Calculated results with some random noise added

Compound & Symmetry & System & Method & Remark & Result \\
\hline
zinc-blende ZnS & - & nickel hopping between interstitial positions, neutral charge state & approximate r2SCAN & - & E$_m$ (3D) 0.9 eV \\
monoclinic hafnium oxide & P2$_1$/c & yttrium-fluorine pair (Y$_{\mathrm{Hf}}$–F$_{\mathrm{i}}$) & approximate HSE06 & Y_Hf–F_i(0) can rearrange into a lower defect; the host may rearrange around Y_Hf–F_i(0); the host may rearrange around Y_Hf–F_i(-1); Y_Hf–F_i can rearrange into a lower defect & acceptor level (0/-) above E$_v$ 0.95 eV \\
zinc-blende indium phosphide & - & sulfur-vacancy pair (S$_{\mathrm{P}}$–V$_{\mathrm{P}}$) & approximate HSE06 & the host may rearrange around S_P–v_P(0) & binding energy of the complex for S$_{\mathrm{P}}^{+}$ + V$_{\mathrm{P}}^{-}$ → (S$_{\mathrm{P}}$-V$_{\mathrm{P}}$)$^{0}$ (energy released on pairing) 0.69 eV \\
θ-alumina & - & hafnium hopping between interstitial positions, 4+ charge state & approximate r2SCAN & The lowest form distorts the whole of the smaller supercell, so paths through it had only the larger one's lighter search; In r2SCAN a form with the displaced host atom further from the guest, or the host further rearranged, lies up to 0.3 eV below the lowest compact form & migration barrier E$_m$ in the [0 1 0] direction 1.58 eV \\
zinc-blende GaAs & F-43m & Be on Ga's site next to Si on As's site & approximate HSE06 & - & binding energy of the complex for E$_F$ at the VBM (energy released on pairing) -0.33 eV \\
orthorhombic disilicon dinitride oxide & - & antimony hopping between interstitial positions, 1- charge state & approximate HSE06 & - & migration barrier E$_m$ in the [0 0 1] direction 0.98 eV \\
cubic scandium oxide & Ia$\bar{3}$ & magnesium-vacancy pair (Mg$_{\mathrm{Sc}}$–V$_{\mathrm{O}}$) & approximate HSE06 & - & binding energy of the complex for Mg$_{\mathrm{Sc}}^{-}$ + V$_{\mathrm{O}}^{+}$ → (Mg$_{\mathrm{Sc}}$-V$_{\mathrm{O}}$)$^{0}$ (energy released on pairing) 0.13 eV \\
wurtzite GaN & P63mc & Al on Ga's site next to Be on Ga's site & approximate HSE06 & - & binding energy of the complex for neutral pair from neutral constituents (energy released on pairing) -0.23 eV \\